1. interface of In0.1875Ga0.8125As0.75P0.25 with Ge, pseudomorphic on GaAs(110): ML-HSE06 with spin–orbit coupling (remark: this method failed a lab check) valence band lineup (In0.1875Ga0.8125As0.75P0.25 measured from Ge) -0.62 eV
2. interface of Hg0.5625Zn0.4375Te with In0.5Ga0.5Sb, pseudomorphic on InAs(001): ML-HSE06 with spin–orbit coupling (remark: this method failed a lab check) valence band lineup (Hg0.5625Zn0.4375Te measured from In0.5Ga0.5Sb) -0.39 eV
3. Al0.0625Ga0.9375P0.375Sb0.625/In0.6875Al0.25Ga0.0625As0.9375P0.0625 on InP(001): ML-HSE06 with spin–orbit coupling (remark: this method failed a lab check) valence band lineup (Al0.0625Ga0.9375P0.375Sb0.625 measured from In0.6875Al0.25Ga0.0625As0.9375P0.0625) 0.49 eV
4. In0.0625Al0.9375P/AlAs0.75P0.25 on GaAs(001): ML-HSE06 with spin–orbit coupling (remark: this method failed a lab check) valence band lineup (In0.0625Al0.9375P measured from AlAs0.75P0.25) -0.23 eV
5. interface of Hg0.3125Zn0.1875Mg0.5S0.4375Se0.3125Te0.25 with In0.6875Al0.3125P, pseudomorphic on Al0.1875Ga0.8125P(001): ML-HSE06 with spin–orbit coupling (remark: this method failed a lab check) valence band lineup (Hg0.3125Zn0.1875Mg0.5S0.4375Se0.3125Te0.25 measured from In0.6875Al0.3125P) -0.01 eV
6. interface of GaAs0.3125P0.6875 with GaP, pseudomorphic on MgS0.8125Te0.1875(110): ML-HSE06 with spin–orbit coupling (remark: this method failed a lab check) valence band lineup (GaAs0.3125P0.6875 measured from GaP) 0.12 eV
7. In0.8125Al0.0625Ga0.125Sb/InSb on In0.75Ga0.25Sb(110): ML-HSE06 with spin–orbit coupling (remark: this method failed a lab check) valence band lineup (In0.8125Al0.0625Ga0.125Sb measured from InSb) -0.08 eV
8. interface of Al0.875Ga0.125As0.75P0.25 with Zn0.1875Mg0.8125S, pseudomorphic on GaAs0.75Sb0.25(001): ML-HSE06 with spin–orbit coupling (remark: this method failed a lab check) valence band lineup (Al0.875Ga0.125As0.75P0.25 measured from Zn0.1875Mg0.8125S) 1.92 eV
9. interface of GaAs0.4375Sb0.5625 with MgSe, pseudomorphic on ZnTe(001): ML-HSE06 with spin–orbit coupling (remark: this method failed a lab check) valence band lineup (GaAs0.4375Sb0.5625 measured from MgSe) 2.20 eV
10. interface of GaP0.5625Sb0.4375 with In0.4375Ga0.5625P, pseudomorphic on In0.125Al0.875As(001): ML-HSE06 with spin–orbit coupling (remark: this method failed a lab check) valence band lineup (GaP0.5625Sb0.4375 measured from In0.4375Ga0.5625P) 0.64 eV
11. interface of In0.375Ga0.625As0.25Sb0.75 with InAs, pseudomorphic on Al0.5625Ga0.4375Sb(001): ML-HSE06 with spin–orbit coupling (remark: this method failed a lab check) valence band lineup (In0.375Ga0.625As0.25Sb0.75 measured from InAs) 0.48 eV
12. interface of Ga0.5Al0.5As with In0.375Al0.625As0.5Sb0.5, pseudomorphic on InP(001): ML-HSE06 with spin–orbit coupling (remark: this method failed a lab check) valence band lineup (Ga0.5Al0.5As measured from In0.375Al0.625As0.5Sb0.5) -0.37 eV
13. In0.6875Al0.3125As/InAs0.1875P0.8125 on GaAs0.75P0.25(001): ML-HSE06 with spin–orbit coupling (remark: this method failed a lab check) valence band lineup (In0.6875Al0.3125As measured from InAs0.1875P0.8125) 0.25 eV
14. Al0.25Ga0.75P/Al0.125Ga0.875As0.875Sb0.125 on GaAs0.1875P0.8125(001): ML-HSE06 with spin–orbit coupling (remark: this method failed a lab check) valence band lineup (Al0.25Ga0.75P measured from Al0.125Ga0.875As0.875Sb0.125) -0.98 eV
15. interface of Ge with Ge0.96875Sn0.03125, pseudomorphic on Si0.25Ge0.75(110): ML-HSE06 with spin–orbit coupling (remark: this method failed a lab check) valence band lineup (Ge measured from Ge0.96875Sn0.03125) -0.08 eV
16. interface of Si0.5625Ge0.4375 with Si0.125Ge0.875, pseudomorphic on Si(110): ML-HSE06 with spin–orbit coupling (remark: this method failed a lab check) valence band lineup (Si0.5625Ge0.4375 measured from Si0.125Ge0.875) -0.47 eV
17. interface of InAs0.625P0.375 with In0.25Ga0.75As0.625P0.375, pseudomorphic on GaAs(110): ML-HSE06 with spin–orbit coupling (remark: this method failed a lab check) valence band lineup (InAs0.625P0.375 measured from In0.25Ga0.75As0.625P0.375) 0.32 eV
18. interface of Hg0.0625Zn0.9375S0.6875Te0.3125 with Ge, pseudomorphic on GaAs(110): ML-HSE06 with spin–orbit coupling (remark: this method failed a lab check) valence band lineup (Hg0.0625Zn0.9375S0.6875Te0.3125 measured from Ge) -1.15 eV
19. interface of In0.5625Ga0.4375As with AlAs0.5625Sb0.4375, pseudomorphic on InP(110): ML-HSE06 with spin–orbit coupling (remark: this method failed a lab check) valence band lineup (In0.5625Ga0.4375As measured from AlAs0.5625Sb0.4375) 0.09 eV
20. Zn0.1875Cd0.125Mg0.6875S/GaSb on InP(001): ML-HSE06 with spin–orbit coupling (remark: this method failed a lab check) valence band lineup (Zn0.1875Cd0.125Mg0.6875S measured from GaSb) -2.49 eV
21. interface of AlAs with ZnSe, pseudomorphic on Sn(110): ML-HSE06 with spin–orbit coupling (remark: this method failed a lab check) valence band lineup (AlAs measured from ZnSe) 0.45 eV
22. interface of Zn0.5Mg0.5S0.0625Se0.9375 with Si0.78125Ge0.21875, pseudomorphic on Si(001): ML-HSE06 with spin–orbit coupling (remark: this method failed a lab check) valence band lineup (Zn0.5Mg0.5S0.0625Se0.9375 measured from Si0.78125Ge0.21875) -1.17 eV
23. interface of InAs0.4375P0.5625 with In0.6875Al0.125Ga0.1875As, pseudomorphic on AlP(001): ML-HSE06 with spin–orbit coupling (remark: this method failed a lab check) valence band lineup (InAs0.4375P0.5625 measured from In0.6875Al0.125Ga0.1875As) -0.15 eV
24. interface of AlSb with In0.3125Al0.6875As0.375Sb0.625, pseudomorphic on GaSb(110): ML-HSE06 with spin–orbit coupling (remark: this method failed a lab check) valence band lineup (AlSb measured from In0.3125Al0.6875As0.375Sb0.625) 0.07 eV
25. In0.1875Ga0.8125As/GaP on GaAs(001): ML-HSE06 with spin–orbit coupling (remark: this method failed a lab check) valence band lineup (In0.1875Ga0.8125As measured from GaP) 0.36 eV
26. In0.75Al0.25Sb/In0.5625Al0.4375Sb on InAs0.5Sb0.5(001): ML-HSE06 with spin–orbit coupling (remark: this method failed a lab check) valence band lineup (In0.75Al0.25Sb measured from In0.5625Al0.4375Sb) 0.14 eV
27. In0.4375Ga0.5625As0.6875P0.3125/Al0.875Ga0.125As0.8125P0.1875 on GaAs(001): ML-HSE06 with spin–orbit coupling (remark: this method failed a lab check) valence band lineup (In0.4375Ga0.5625As0.6875P0.3125 measured from Al0.875Ga0.125As0.8125P0.1875) 0.55 eV
28. interface of GaSb with CdSe, pseudomorphic on GaSb(001): ML-HSE06 with spin–orbit coupling (remark: this method failed a lab check) valence band lineup (GaSb measured from CdSe) 1.42 eV
29. Al0.0625Ga0.9375N/ZnO on Al0.4375Ga0.5625N(0001): ML-HSE06 with spin–orbit coupling (remark: this method failed a lab check) valence band lineup (Al0.0625Ga0.9375N measured from ZnO) -0.16 eV
30. interface of ZnTe with Hg0.125Mg0.875S0.25Se0.4375Te0.3125, pseudomorphic on Zn0.125Cd0.875Se(001): ML-HSE06 with spin–orbit coupling (remark: this method failed a lab check) valence band lineup (ZnTe measured from Hg0.125Mg0.875S0.25Se0.4375Te0.3125) 0.98 eV
31. interface of In0.375Al0.4375Ga0.1875N with MgO, pseudomorphic on In0.3125Al0.6875N(0001): ML-HSE06 with spin–orbit coupling (remark: this method failed a lab check) valence band lineup (In0.375Al0.4375Ga0.1875N measured from MgO) 0.88 eV
32. interface of CdS0.875Te0.125 with Zn0.4375Cd0.5625Se, pseudomorphic on ZnTe(001): ML-HSE06 with spin–orbit coupling (remark: this method failed a lab check) valence band lineup (CdS0.875Te0.125 measured from Zn0.4375Cd0.5625Se) -0.13 eV